Machine-learning estimates, not calculations

surrogate r2SCAN+rVV10 predicts that P-3m1 Ti2O(0001) on I-42d CuGaS2(101) (remark: this method failed a lab check: work of separation) has a work of separation of 3.2 J/m².
surrogate r2SCAN+rVV10 predicts that P63/mmc MnAs(10-10) on Fm-3m LiBr(100) (remark: this method failed a lab check: work of separation) has a work of separation of 0.4 J/m².
surrogate r2SCAN+rVV10 predicts that aluminum phosphide (110) deposited on copper scandium oxide (11-20) has a work of separation of 1.3 J/m².
surrogate r2SCAN+rVV10 gives Nb3Al2C(110) deposited on technetium(0001) a work of separation of 4.4 J/m².
surrogate r2SCAN+rVV10 predicts that indium(110) deposited on lanthanum antimonide (100) has a work of separation of 0.9 J/m².
surrogate r2SCAN+rVV10 predicts that scandium trialuminide (111) deposited on Ti2AlN(0001) has a work of separation of 4.3 J/m².
surrogate r2SCAN+rVV10 gives P-6m2 MoC(10-10) on F-43m BAs(110) (remark: this method failed a lab check: work of separation) a work of separation of 2.7 J/m².
surrogate r2SCAN+rVV10 gives scandium monoselenide (100) deposited on tetragonal zirconia(100) (remark: this method failed a lab check: work of separation) a work of separation of 1 J/m².
surrogate r2SCAN+rVV10 predicts that ytterbium disilicide (10-11) deposited on AlB2-type yttrium disilicide (10-11) has a work of separation of 1.8 J/m².
surrogate r2SCAN+rVV10 predicts that HfMo2(110) deposited on Ag3AsSe3(11-20) (remark: this method failed a lab check: work of separation) has a work of separation of 3 J/m².
surrogate r2SCAN+rVV10 gives tantalum carbide (100) deposited on yttrium phosphate (110) (remark: this method failed a lab check: work of separation) a work of separation of 0.8 J/m².
surrogate r2SCAN+rVV10 gives Pm-3m TiRe(111) on Pm-3m LaAlO3(110) (remark: this method failed a lab check: work of separation) a work of separation of 2.2 J/m².
surrogate r2SCAN+rVV10 predicts that Sr2Sn(001) deposited on thulium oxyiodide (001) has a work of separation of 0.5 J/m².
surrogate r2SCAN+rVV10 predicts that hexagonal molybdenum disulfide (0001) deposited on Ag2SiS3(10-1) has a work of separation of 0.2 J/m².
surrogate r2SCAN+rVV10 gives actinium dihydride (111) deposited on YCu5(10-10) a work of separation of 1.7 J/m².
surrogate r2SCAN+rVV10 gives PrPt2(111) deposited on SrHg(111) a work of separation of 2.6 J/m².
surrogate r2SCAN+rVV10 predicts that P63/mmc ZrNi3(10-10) on P63/mmc Re(10-10) has a work of separation of 5.8 J/m².
surrogate r2SCAN+rVV10 predicts that Im-3m Fe(100) on Fm-3m PbS(110) (remark: this method failed a lab check: work of separation) has a work of separation of 1.9 J/m².
surrogate r2SCAN+rVV10 gives AuZn(110) deposited on zinc pyrovanadate (110) (remark: this method failed a lab check: work of separation) a work of separation of 0.8 J/m².
surrogate r2SCAN+rVV10 predicts that Pnma BaCu2S2(001) on R-3m RbTmO2(10-14) has a work of separation of 1 J/m².
surrogate r2SCAN+rVV10 predicts that CoAl(110) on CeO2(111) (fluorite structure) (remark: this method failed a lab check: a work of adhesion's change between two substrates) has a work of separation of 1.9 J/m².
surrogate r2SCAN+rVV10 predicts that a ruthenium aluminide (110)/Zr-terminated calcium zirconate (010) stack (remark: this method failed a lab check: a work of adhesion's change between two substrates) has a work of separation of 1.6 J/m².
surrogate r2SCAN+rVV10 predicts that scandium dodecaboride (110) deposited on PtCoO2(0001) has a work of separation of 5.8 J/m².
surrogate r2SCAN+rVV10 predicts that PdCoO2(0001) deposited on aluminum phosphate (10-10) (remark: this method failed a lab check: work of separation) has a work of separation of 1.3 J/m².
surrogate r2SCAN+rVV10 gives Fm-3m Ag(110) on R-3m TlBiTe2(0001) (remark: this method failed a lab check: work of separation) a work of separation of 0.8 J/m².
surrogate r2SCAN+rVV10 gives Pd4Se(100) deposited on BaCu2Se2(001) (remark: this method failed a lab check: work of separation) a work of separation of 2.3 J/m².
surrogate r2SCAN+rVV10 predicts that titanium(10-11) deposited on silicon disulfide (100) (remark: this method failed a lab check: work of separation) has a work of separation of 2.2 J/m².
surrogate r2SCAN+rVV10 predicts that Pm-3n V3Sb(100) on Pnma SrCO3(101) (remark: this method failed a lab check: work of separation) has a work of separation of 1 J/m².
surrogate r2SCAN+rVV10 predicts that thallium chloride (100) deposited on silicon(110) has a work of separation of 0.4 J/m².
surrogate r2SCAN+rVV10 gives I41/amd Sn(110) on R-3m KLaTe2(11-20) (remark: this method failed a lab check: work of separation) a work of separation of 0.7 J/m².
surrogate r2SCAN+rVV10 gives chromium(110) deposited on Y3TaO7(110) (remark: this method failed a lab check: work of separation) a work of separation of 2 J/m².
surrogate r2SCAN+rVV10 predicts that ruthenium disulfide (100) deposited on barium oxide (100) has a work of separation of 0.7 J/m².